Surrogate-model predictions:

ML-DFT-r2SCAN run on Y2Ga3 [Fdd2] finished: R(450 nm) = 49.5 %
ML-DFT-r2SCAN run on Ta5Pt [C2/m] finished: R(450 nm) = 55.2 %
ML-DFT-r2SCAN run on CaAu4Zn8 [I4/mmm] finished: R(450 nm) = 66.6 %
ML-DFT-r2SCAN run on Ag3Cu2In [P4/mmm] finished: R(450 nm) = 63.6 %
ML-DFT-r2SCAN run on Sc4AlMg [P4/mmm] finished: R(450 nm) = 49.8 %
ML-r2SCAN+rVV10 run on In3PtBi2 [Pmc21] finished: R(450 nm) = 67.7 %
ML-DFT-r2SCAN run on La3Ni3Ru [C2/m] finished: R(450 nm) = 56.6 %
ML-DFT-r2SCAN run on YIr6Mn6 [Immm] finished: R(450 nm) = 57.1 %
ML-DFT-r2SCAN run on Ti2Ir3AuSb4 [P-4m2] finished: R(450 nm) = 50.3 %
ML-DFT-r2SCAN run on Sc2Pd9Ag [P4/mmm] finished: R(450 nm) = 60.4 %
ML-DFT-r2SCAN run on Ra2EuReS6 [Fm-3m] finished: R(450 nm) = 27.4 %
ML-DFT-r2SCAN run on Sc2Mo4Ga3 [C2/m] finished: R(450 nm) = 54.6 %
ML-r2SCAN+U run on BiCoPdO6 [P-31c] finished: R(450 nm) = 26.8 %
ML-DFT-r2SCAN run on Al2Fe3Ru2Rh [P2/m] finished: R(450 nm) = 55.3 %
ML-DFT-r2SCAN run on Ta2CoPd2RhW2 [I4/mmm] finished: R(450 nm) = 55.1 %
ML-DFT-r2SCAN run on YbIr2Si [Pnma] finished: R(450 nm) = 49.6 %
ML-DFT-r2SCAN run on Rh2Ge5 [C2/c] finished: R(450 nm) = 52.4 %
ML-DFT-r2SCAN run on NdMgGa [P-62m] finished: R(450 nm) = 58.1 %
ML-DFT-r2SCAN run on Ba2Sb5Cu5 [Amm2] finished: R(450 nm) = 44.5 %
ML-DFT-r2SCAN run on La2Pd3Sn [R-3m] finished: R(450 nm) = 46.8 %
ML-DFT-r2SCAN run on Sc4Zr3Al [P4/mmm] finished: R(450 nm) = 50.2 %
ML-DFT-r2SCAN run on Ba2Ge [P63/mmc] finished: R(450 nm) = 45.7 %
ML-r2SCAN+rVV10 run on Sr2BiAl2 [Immm] finished: R(450 nm) = 45.2 %
ML-DFT-r2SCAN run on CaY2MgO [P4/mmm] finished: R(450 nm) = 49.9 %
ML-DFT-r2SCAN run on Y2SiAgGa4 [Amm2] finished: R(450 nm) = 56.0 %
ML-DFT-r2SCAN run on In3Sn [I4/mmm] finished: R(450 nm) = 88.7 %
ML-DFT-r2SCAN run on YMn3B4 [P63/m] finished: R(450 nm) = 46.6 %
ML-DFT-r2SCAN run on PdAu6Al2 [C2/m] finished: R(450 nm) = 52.2 %
ML-DFT-r2SCAN run on AgGaIr4 [P4/mmm] finished: R(450 nm) = 63.4 %
ML-DFT-r2SCAN run on ZrTi2Nb [Pmm2] finished: R(450 nm) = 55.0 %
ML-DFT-r2SCAN run on Hf6ZnGa [P4/mmm] finished: R(450 nm) = 56.3 %
ML-DFT-r2SCAN run on Ba2CuAu3Al4 [P-4m2] finished: R(450 nm) = 59.8 %